Machine-learning estimates, not calculations

crystal, symmetry, case, functional, remark, result
diamond-cubic Ge, #227, Ga_Ge-Mn_i associate, estimated HSE06 hybrid DFT, shallow levels aren't counted, transition level above valence band (+1/0) 0.55 eV
tetragonal HfSiO4, #141, Cu_Hf-Cl_i associate, ML-estimated HSE06 hybrid DFT, shallow levels aren't counted, transition level above valence band (-3/-4) 5.38 eV
monoclinic ZrO2, -, Mo_Zr-Mo_Zr associate, ML-HSE06 hybrid DFT, shallow levels aren't counted, transition level above valence band (0/-1) 4.41 eV
cuprite Cu2O, -, Mg_Cu-Fe_i associate, ML-HSE06 hybrid DFT, shallow levels aren't counted, transition level above valence band (+2/+1) 0.53 eV
cubic ZnTe, #216, Cl_Te-H_i associate, ML-HSE06 hybrid DFT, shallow levels aren't counted, transition level above valence band (0/-2) 2.18 eV
ferroelectric orthorhombic HfO2, -, interstitial Cr atom adjacent to an interstitial vanadium atom, ML-predicted HSE06 hybrid DFT, shallow levels aren't counted, transition level above valence band (+6/+5) 1.6 eV
rutile TiO2, #136, C_O-Ta_Ti associate, estimated HSE06 hybrid DFT, shallow levels aren't counted, transition level above valence band (+7/+5) 2.04 eV
4H-SiC, -, Cu_i-Mn_i associate, surrogate HSE06 hybrid DFT, shallow levels aren't counted, transition level above valence band (0/-1) 2.9 eV